Task: estimate the ML-HSE06, on the structure from r2SCAN result for Mg$_4$Ta$_2$O$_9$ (space group C2/c).
Answer: optical dielectric constant ε$_∞$ calculated with HSE06 3.40

Task: estimate the ML-r2SCAN and r2SCAN+rVV10 result for Ca$_3$Sc$_4$CdAg$_4$Te$_{12}$ (space group P2$_1$/m).
Answer: electronic dielectric constant 10.3

Q: What does ML-r²SCAN give for Mg3Al4Te2Se4S3 (space group Fd-3m)?
A: The electronic contribution to the dielectric constant from r2SCAN is 6.22.

Q: What does ML-HSE06 give for CaInAsO$_5$ (space group P1)?
A: The electronic dielectric constant is 3.27.

Q: What does ML-r²SCAN give for NaPuC₂O₆ (space group No. 26)?
A: The electronic dielectric constant is 3.15.

Q: What does ML-r²SCAN give for Hf(AsO$_4$)F (space group C2/m)?
A: The electronic dielectric constant is 3.30.

Task: estimate the ML-r2SCANh result for Zn$_2$Ge$_3$O$_8$ (space group P31c).
Answer: electronic dielectric constant 3.58

Q: What does ML-r²SCAN give for Rb3In(OH)6 (space group P4/mnc)?
A: The electronic contribution to the dielectric constant from r2SCAN is 2.60.

Q: What does ML-r²SCAN give for Li$_6$Mg$_{13}$O$_{16}$ (space group P$\bar{4}$3n)?
A: The electronic contribution to the dielectric constant from r2SCAN is 2.83.

Task: estimate the ML-r²SCAN result for Sr$_2$V$_2$ZnSnO$_{10}$ (space group P$\bar{1}$).
Answer: electronic dielectric constant 3.76

Task: estimate the ML-r²SCAN result for Li2B3O4F3 (space group P212121).
Answer: electronic dielectric constant 2.03

Task: estimate the ML-r²SCAN result for CsClF2 (space group R-3m).
Answer: electronic contribution to the dielectric constant from r2SCAN 2.37

Q: What does ML-r²SCAN give for CdBe$_3$Te$_4$ (space group P$\bar{4}$3m)?
A: The electronic dielectric constant is 7.10.

Q: What does ML-HSEsol give for Zn$_5$Se$_3$O$_2$ (space group Pbcn)?
A: The electronic dielectric constant is 5.61.

Task: estimate the ML-HSE06 result for Y$_3$Al$_5$O$_{12}$ (space group Ia$\bar{3}$d).
Answer: electronic dielectric constant 3.30

Task: estimate the ML-r²SCAN result for Zr$_2$TeAsO$_9$ (space group P2$_1$/c).
Answer: electronic contribution to the dielectric constant from r2SCAN 4.14

Q: What does ML-r²SCAN give for Pr$_3$HfP$_2$F$_7$ (space group P6$_3$/mmc)?
A: The electronic dielectric constant is 6.74.

Task: estimate the ML-r²SCAN result for Mg$_6$Sc$_2$Al$_6$Te$_9$Se$_4$S$_2$ (space group P$\bar{1}$).
Answer: electronic contribution to the dielectric constant from r2SCAN 6.54

Q: What does ML-HSE06 give for Sr$_2$AmZrO$_6$ (space group P4/mmm)?
A: The electronic dielectric constant is 4.33.

Q: What does ML-r²SCAN give for Ca$_2$ZnAs$_2$ (space group Ibam)?
A: The electronic contribution to the dielectric constant from r2SCAN is 9.2.

Task: estimate the ML-r²SCAN result for CsGdF$_6$ (space group R$\bar{3}$).
Answer: electronic dielectric constant 2.26

Task: estimate the ML-HSE06 result for Sr$_3$Mg$_2$Cu$_3$O$_8$ (space group Cmmm).
Answer: electronic dielectric constant 4.33

Q: What does ML-r²SCAN give for SnSe$_2$O$_5$ (space group C2/c)?
A: The electronic contribution to the dielectric constant from r2SCAN is 4.01.

Q: What does ML-r2SCAN+U and HSE06 give for ZrNi$_2$SnO$_6$ (space group I4/mcm)?
A: The electronic dielectric constant is 4.51.